A fitted model's guesses for real and hypothetical materials (not simulated directly).

We ran ML-r²SCAN with HSE06's shift on amorphous Al$_{0.42}$Hf$_{0.38}$Si$_{0.15}$La$_{0.05}$O$_{1.47}$N$_{0.2}$ (remark: a learned potential made the glass; this method failed a lab check) and found that its predicted E$_{g}$ (Tauc) is 4.9 eV.